ML estimates (not calculations):

## Nd3Mn3Co7Sb10 (space group Pbcm)
ML-DFT (r2SCAN) results
shear modulus G: 50 GPa

## Nb4TiTe (space group #216)
ML-DFT (r2SCAN) results
shear modulus G: 50 GPa

## Sc3S (space group #139)
ML-DFT (r2SCAN) results
shear modulus G: 48 GPa

## ZrSc3N4 (space group #65)
ML-r²SCAN+rVV10 results
shear modulus G: 181 GPa

## Zr3Sn2C2 (space group R-3m)
ML-DFT (r2SCAN) results
shear modulus G: 76 GPa

## Ru3Mn2Si (space group #194)
ML-DFT (r2SCAN) results
shear modulus G: 84 GPa

## YAl3C3 (space group P63mc)
ML-DFT (r2SCAN) results
shear modulus G: 136 GPa

## Nb2ZrC2 (space group #71)
ML-r²SCAN+rVV10 results
shear modulus G: 132 GPa

## NiMgGe2 (space group #63)
ML-DFT (r2SCAN) results
shear modulus G: 33 GPa

## MoVNa2O4 (space group #10)
ML-r²SCAN+U results
shear modulus G: 71 GPa

## Mn4Nd2BaSi2S7O7 (space group #20)
ML-r²SCAN+U results
shear modulus G: 34 GPa

## AlOF (space group #19)
ML-r²SCAN+U results
shear modulus G: 92 GPa